Machine-learning estimates, not calculations

With estimated HSE06, we obtain for Si in place of one Zr atom beside substitutional In on the Zr sublattice in monoclinic ZrO2 (space group P21/c) (remark: shallow levels aren't counted) a 0/-1 level relative to the VBM of 0.98 eV.